# Surrogate-model predictions for real and hypothetical materials (not calculations)

crystal	symmetry	system	functional	result
In₆As₂S	P6̄2m, #189	(101̄0) facet	ML-RPBE	adsorption energy of N by RPBE 1.32 eV
RuPdAs6	C2/m	(201) surface	ML-RPBE	adsorption energy of H by RPBE -0.18 eV
Ni₂InGa	P4/mmm, #123	(100) facet	ML-r2SCAN meta-GGA	adsorption energy of O by r2SCAN 0.06 eV
Sn2PtRhPb2	Pmn21	(120) surface	ML-RPBE	adsorption energy of OOH by RPBE 3.50 eV
HfGeNi	Cmcm	(001) surface	ML-RPBE	adsorption energy of N by RPBE -0.95 eV
InAlO₃	Pnma, #62	(101) facet	ML-RPBE	adsorption energy of H by RPBE 0.03 eV
VSiSe	P4/nmm	(001) surface	ML-r2SCAN meta-GGA	adsorption energy of F by r2SCAN 1.15 eV
Fe₃Ge₂Sn	Pnma, #62	(001) facet	ML-RPBE	adsorption energy of OH by RPBE -0.13 eV